Machine-learning estimates:

ML-r²SCAN+rVV10 run on Cu3P2Se8 (P-3m1, No. 164) finished: widest phonon gap = 131 cm-1
ML-DFT-r2SCAN run on Ac7Mn (Im-3m, No. 229) finished: widest phonon gap = 8 cm-1
ML-DFT-r2SCAN run on KTa(PO4)2 (C2/c, No. 15) finished: widest phonon gap = 193 cm-1
ML-r²SCAN+rVV10 run on ZnAlBi2 (R3m, No. 160) finished: widest phonon gap = 88 cm-1
ML-DFT-r2SCAN run on Al4SiC4 (Pnma, No. 62) finished: widest phonon gap = 0 cm-1
ML-r²SCAN+U run on SrFeF5 (P4/ncc) finished: widest phonon gap = 38 cm-1
ML-DFT-r2SCAN run on B2Os(CPd)6 (P-31m, No. 162) finished: widest phonon gap = 674 cm-1
ML-r²SCAN+U run on MgMnS2O6 (R3, No. 146) finished: widest phonon gap = 202 cm-1
ML-r²SCAN+U run on CaMgMnF6 (P-31c, No. 163) finished: widest phonon gap = 7 cm-1
ML-DFT-r2SCAN run on Fe3Co (P4/mmm, No. 123) finished: widest phonon gap = 0 cm-1
ML-DFT-r2SCAN run on Li2TlH3O3 (Fdd2) finished: widest phonon gap = 2237 cm-1
ML-DFT-r2SCAN run on GdTl2Ge3RhSe2O11 (R-3c, No. 167) finished: widest phonon gap = 155 cm-1
ML-r²SCAN+rVV10 run on NaPrTe2 (I4_1/amd, No. 141) finished: widest phonon gap = 0 cm-1
ML-DFT-r2SCAN run on Ba3CuPtO6 (C2/c, No. 15) finished: widest phonon gap = 15 cm-1
ML-DFT-r2SCAN run on CdDy2O4 (Fd-3m, No. 227) finished: widest phonon gap = 34 cm-1
ML-DFT-r2SCAN run on Y7ScCr7CoS24 (Pbca, No. 61) finished: widest phonon gap = 1 cm-1
ML-r²SCAN+rVV10 run on BaYAgS3 (Cmcm) finished: widest phonon gap = 8 cm-1
ML-DFT-r2SCAN run on Nd(HCS2)3 (R3m) finished: widest phonon gap = 1504 cm-1
ML-DFT-r2SCAN run on CuLaW2S8 (P6_3/mmc, No. 194) finished: widest phonon gap = 92 cm-1
ML-DFT-r2SCAN run on In3AsSe6 (Cm, No. 8) finished: widest phonon gap = 6 cm-1
ML-r²SCAN+U run on GaMg2TeO6 (R3, No. 146) finished: widest phonon gap = 27 cm-1
ML-DFT-r2SCAN run on NaGa(CN2)2 (Pbcn, No. 60) finished: widest phonon gap = 682 cm-1
ML-DFT-r2SCAN run on Co2Sn (Pnnm) finished: widest phonon gap = 0 cm-1
ML-r²SCAN+rVV10 run on BaSrPd2O4 (P-1, No. 2) finished: widest phonon gap = 42 cm-1
ML-r²SCAN+rVV10 run on Mg3BeTe4 (I4mm, No. 107) finished: widest phonon gap = 116 cm-1
ML-DFT-r2SCAN run on GaS2 (Pnnm, No. 58) finished: widest phonon gap = 44 cm-1
ML-DFT-r2SCAN run on Hg2ZnSeS2 (P2_1, No. 4) finished: widest phonon gap = 34 cm-1
ML-DFT-r2SCAN run on RuZr (P4/mmm) finished: widest phonon gap = 0 cm-1
ML-DFT-r2SCAN run on YInF6 (Fm-3m, No. 225) finished: widest phonon gap = 108 cm-1
ML-DFT-r2SCAN run on Sr3LaAlO6 (P2_1/c, No. 14) finished: widest phonon gap = 27 cm-1
ML-r²SCAN+U run on Ra2NiB6O12 (R-3, No. 148) finished: widest phonon gap = 176 cm-1
ML-DFT-r2SCAN run on AlCrO3 (Pnma, No. 62) finished: widest phonon gap = 5 cm-1